{"formula": "CdSO2", "sg": "P4/nmm", "case": "Tb on Cd's site", "xc": "ML-r²SCAN with HSE06 band edges", "remark": "further charges may be stable; 4f levels left out", "(+1/0) level relative to the valence band maximum [eV]": 2.49}
{"formula": "HgUO2(TeO3)2", "sg": "C2/m", "case": "interstitial O", "xc": "ML-r²SCAN with HSE06 band edges", "remark": "further charges may be stable", "(+1/0) level relative to the valence band maximum [eV]": 1.06}
{"formula": "tetragonal Ge₂O₇Sr₃", "sg": "I4/mmm", "case": "Sr interstitial", "xc": "ML-r²SCAN with HSE06 band edges", "remark": "further charges may be stable", "(+1/0) level relative to the valence band maximum [eV]": 3.56}
{"formula": "cubic CaF₂", "case": "Mg in an interstitial position", "xc": "ML-r²SCAN with HSE06 band edges", "remark": "further charges may be stable", "(+1/0) level relative to the valence band maximum [eV]": 8.39}
{"formula": "DyPS4", "sg": "I41/acd", "case": "interstitial Dy", "xc": "ML-r²SCAN with HSE06 band edges", "remark": "further charges may be stable; 4f levels left out", "(+1/0) level relative to the valence band maximum [eV]": 2.78}
{"formula": "tetragonal FPSrZn", "sg": "P4/nmm", "case": "Co-on-Sr substitution", "xc": "ML-HSE06", "remark": "further charges may be stable", "(+1/0) level relative to the valence band maximum [eV]": 0.03}
{"formula": "monoclinic BS₂", "sg": "P2₁/c", "case": "F-on-S substitution", "xc": "ML-r²SCAN+rVV10 with HSE06 band edges", "remark": "further charges may be stable", "(+1/0) level relative to the valence band maximum [eV]": 0.73}
{"formula": "orthorhombic Cl₉Nb₂Rb₅S₄", "sg": "Immm", "case": "vacant Cl site", "xc": "ML-HSE06", "remark": "further charges may be stable", "(+1/0) level relative to the valence band maximum [eV]": 0.83}
{"formula": "orthorhombic In₂O₅Pt", "sg": "Pnma", "case": "Ni-on-In substitution", "xc": "ML-r²SCAN with HSE06 band edges", "remark": "further charges may be stable", "(+1/0) level relative to the valence band maximum [eV]": 0.56}
{"formula": "monoclinic Ag₂S₃Sc₂Se", "sg": "C2", "case": "Sr-on-Ag substitution", "xc": "ML-r²SCAN+rVV10 with HSE06 band edges", "remark": "further charges may be stable", "(+1/0) level relative to the valence band maximum [eV]": 2.15}
{"formula": "hexagonal GaN", "sg": "P6₃mc", "case": "Mn-on-Ga substitution", "xc": "ML-r²SCAN", "remark": "further charges may be stable", "(+1/0) level relative to the valence band maximum [eV]": 1.20}
{"formula": "ErSbSe3", "sg": "P21/m", "case": "Sb on Se's site", "xc": "ML-DD-RSH-CAM", "remark": "further charges may be stable; 4f levels left out", "(+1/0) level relative to the valence band maximum [eV]": 0.18}
{"formula": "hexagonal GaInO₃", "sg": "P6₃/mmc", "case": "Ti-on-Ga substitution", "xc": "ML-HSE06", "remark": "further charges may be stable", "(+1/0) level relative to the valence band maximum [eV]": 3.12}
{"formula": "orthorhombic LaO₃Y", "sg": "Pnma", "case": "Cl-on-O substitution", "xc": "ML-r²SCAN with HSE06 band edges", "remark": "further charges may be stable", "(+1/0) level relative to the valence band maximum [eV]": 5.19}
{"formula": "trigonal CaCu₂S₂", "sg": "P-3m1", "case": "Cr-on-Cu substitution", "xc": "ML-r²SCAN with HSE06 band edges", "remark": "further charges may be stable", "(+1/0) level relative to the valence band maximum [eV]": 1.00}
{"formula": "trigonal As₁₀Ba₅Ca₆Mg₄", "sg": "P-3m1", "case": "O-on-As substitution", "xc": "ML-HSE06", "remark": "further charges may be stable", "(+1/0) level relative to the valence band maximum [eV]": 1.31}
{"formula": "cubic PbTe", "sg": "Fm-3m", "case": "Te-on-Pb antisite defect", "xc": "ML-HSE06", "remark": "further charges may be stable", "(+1/0) level relative to the valence band maximum [eV]": 0.51}
{"formula": "triclinic O₁₂S₄Sc₂Sr", "sg": "P-1", "case": "Fe-on-Sc substitution", "xc": "ML-r²SCAN with HSE06 band edges", "remark": "further charges may be stable", "(+1/0) level relative to the valence band maximum [eV]": 0.94}
{"formula": "tetragonal AgGaMg₂S₄", "sg": "I-42m", "case": "Eu-on-Mg substitution", "xc": "ML-DD-RSH-CAM", "remark": "further charges may be stable", "(+1/0) level relative to the valence band maximum [eV]": 1.37}
{"formula": "triclinic C₁₀H₉N₃O₂", "sg": "P-1", "case": "La-on-H substitution", "xc": "ML-r²SCAN with HSE06 band edges", "remark": "further charges may be stable", "(+1/0) level relative to the valence band maximum [eV]": 1.71}
{"formula": "Nb2O5", "sg": "C2/m", "case": "W on Nb's site", "xc": "ML-HSE06", "remark": "further charges may be stable", "(+1/0) level relative to the valence band maximum [eV]": 3.22}
{"formula": "anti-bixbyite Mg₃P₂", "case": "Al-on-Mg substitution", "xc": "ML-r²SCAN with HSE06 band edges", "remark": "further charges may be stable", "(+1/0) level relative to the valence band maximum [eV]": 2.19}
{"formula": "orthorhombic AlB₂N₃", "sg": "Imm2", "case": "N-on-Al antisite defect", "xc": "ML-r²SCAN with HSE06 band edges", "remark": "further charges may be stable", "(+1/0) level relative to the valence band maximum [eV]": 2.15}
{"formula": "RbMgCl3", "sg": "Pnma", "case": "interstitial Cl", "xc": "ML-DD-RSH-CAM", "remark": "further charges may be stable", "(+1/0) level relative to the valence band maximum [eV]": 3.01}